{"formula": "RbNa2P", "sg": "Fm-3m, cubic", "case": "300 K", "xc": "ML-r2SCAN+rVV10", "isotopically pure lattice thermal conductivity [W/(m K)]": 1.31}
{"formula": "amorphous Co70Nb13Si17", "xc": "ML-DFT-r2SCAN", "remark": "a learned potential made the glass; the modulus is about 15% above a fully relaxed glass's", "Young's modulus [GPa]": 173}
{"formula": "amorphous 52.1Al2O3–34.7SiO2–9.9La2O3–3.3Y2O3 (mol%)", "xc": "ML-r2SCAN+rVV10", "remark": "a learned potential made the glass", "density [g/cm³]": 3.55}
{"formula": "AgAlZn2F8", "sg": "I422, tetragonal", "xc": "ML-r2SCAN+U", "energy of formation [eV per atom]": -2.78}
{"formula": "SrGeO3/AgSbO3 heterojunction on BaSnO3(001)", "xc": "an ML model of a dielectric-dependent hybrid + spin-orbit coupling", "remark": "this method failed a lab check", "electron barrier from the first layer into the second [eV]": -0.70}
{"formula": "Rb2Ni7Mo12O32", "sg": "P3m1", "xc": "ML-DFT-HSE06", "predicted band gap [eV]": 1.94}
{"formula": "amorphous SiO2/HfO2 with a mixed-oxide dipole layer (75% Be, 25% Ga)", "xc": "ML-DFT-r2SCAN", "remark": "a learned potential made the glass; this method failed a lab check; the HfO2 is largely crystalline", "threshold shift [V]": 0.136}
{"formula": "Sc2SeO2", "sg": "Immm, orthorhombic", "case": "neutral V_O defect, oxygen chemical potential at its upper limit", "xc": "ML-DFT-r2SCAN", "defect formation energy [eV]": 6.47}